Rough figures, taken from calculations and perturbed at random

Q: What does approximate HSE06 give for one O atom in an interstitial position next to substitutional Ga on the Si site in 4H-SiC?
A: The ε(+1/0) above the valence band maximum is 1.18 eV.

Q: What does approximate HSE06 give for a vacancy on the Si sublattice in the first coordination shell of the Te-on-Si substitution in silicon (remark: the host may rearrange around v_Si(-2))?
A: The binding energy (positive if they attract) (Te_Si(0) + v_Si(-2) → Te_Si–v_Si(-2)) is 3.18 eV.

Q: What does approximate HSE06 give for a complex of Al in place of one Ga atom and a S atom occupying an O site in β-Ga2O3?
A: The fixed-charge binding energy (q = +2) is -0.12 eV.

Task: estimate the approximate HSE06 result for a complex of N occupying one O site and Ga at a site normally held by Zn at nearest-neighbour separation in InGaZnO4 (P2/m) (an ordered alloy) (remark: Ga_Zn–N_O(+4) may not be converged; N_O(+5) may not be converged).
Answer: binding energy (positive if they attract) (Fermi level at the valence band's top) -2.79 eV

Task: estimate the approximate r2SCAN result for C_O + V_O complex in charge state 0 in HfSiO4 (I41/amd) (zircon-type) (remark: In r2SCAN a form with the empty site further from the guest, or the host further rearranged, lies up to 0.8 eV below the lowest compact form).
Answer: energy barrier for diffusion (excluding formation) (along [1 0 0]) 1.97 eV

Q: What does approximate HSE06 give for F on O's site next to a vacancy of O in bixbyite Sc2O3?
A: The binding energy (positive if they attract) (F_O(+1) + v_O(0) → F_O–v_O(+1)) is -0.19 eV.

Task: estimate the approximate HSE06 result for C on N's site next to Sc on Ga's site in hexagonal GaN.
Answer: binding energy, neutral complex from neutral partners -0.37 eV

Task: estimate the approximate r2SCAN result for Ga in interstitial configuration in charge state +1 in ZrO2 (monoclinic).
Answer: long-range migration barrier (along [1 0 1]) 2.23 eV

Task: estimate the approximate HSE06 result for N on O's site next to interstitial H in monoclinic HfO2.
Answer: neutral-state association energy 5.32 eV

Q: What does approximate HSE06 give for the N_O-Y_La pair in hexagonal La2O3 (remark: the host may rearrange around N_O–Y_La(+3); the host may rearrange around N_O–Y_La(+2))?
A: The transition level above valence band (+3/+2) is 1.98 eV.

Task: estimate the approximate HSE06 result for one Ga atom in place of a host Al atom adjacent to an empty Al lattice site in w-AlN (remark: Ga_Al–v_Al can rearrange into a lower defect).
Answer: energy of the -1/-2 transition below the conduction band bottom 3.11 eV

Task: estimate the approximate HSE06 result for substitutional hafnium on the aluminum sublattice in theta-Al2O3 (C2/m).
Answer: location of ε(0/-1) above the valence band edge 5.46 eV

Task: estimate the approximate HSE06 result for Ta on Hf's site next to interstitial H in HfZrO4 (Pc) (an ordered alloy) (remark: some electrons of Ta_Hf–H_i(-3) may be the host's own; some electrons of Ta_Hf–H_i(-5) may be the host's own; Ta_Hf–H_i(-5) may not be converged).
Answer: position of the -3/-5 level above the VBM 5.58 eV

Q: What does approximate HSE06 give for N at a site normally held by O directly beside Mg occupying one Ti site in anatase TiO2 (I41/amd)?
A: The CBM-referenced depth of ε(+2/0) is 1.83 eV.

Task: estimate the approximate r2SCAN result for silicon migration by the vacancy mechanism in ZnS (F-43m) (zinc-blende, on Zn's site, paired with a vacancy of Zn, charge 0).
Answer: kinetic barrier to long-range diffusion (in all three dimensions) 2.37 eV

Task: estimate the approximate HSE06 result for the N_S-Se_S complex in 2H-MoS2.
Answer: binding energy for N_S(0) + Se_S(0) → N_S–Se_S(0) -0.34 eV

Q: What does approximate HSE06 give for the nearest-neighbour configuration of a single H interstitial and the Al-on-Si substitution in ZrSiO4 (I41/amd)?
A: The complex binding energy for total charge +1 is 0.3 eV.

Q: What does approximate HSE06 give for a nearest-neighbor pair of the gallium vacancy and zinc in place of one gallium atom in zinc-blende GaP (F-43m) (remark: Zn_Ga–v_Ga(-1) can rearrange into a lower defect; the host may rearrange around Zn_Ga–v_Ga(-1); the host may rearrange around Zn_Ga–v_Ga(-2); Zn_Ga–v_Ga can rearrange into a lower defect)?
A: The transition level above valence band (-1/-2) is 0.78 eV.

Task: estimate the approximate HSE06 result for carbon on the silicon site paired with phosphorus substituting for silicon in SiGe, ordered as zinc blende (the real alloy is random) (remark: C_Si–P_Si(+1) can rearrange into a lower defect; C_Si(0) can rearrange into a lower defect; P_Si(+1) can rearrange into a lower defect).
Answer: pair binding energy for a Fermi level at mid-gap 0.04 eV

Task: estimate the approximate HSE06 result for tellurium replacing an arsenic atom beside a tellurium atom occupying an arsenic site in zinc-blende AlAs (remark: the host may rearrange around Te_As–Te_As(0)).
Answer: fixed-charge binding energy for Te_As(+1) + Te_As(+1) + 2 e⁻ → Te_As–Te_As(0) 0.15 eV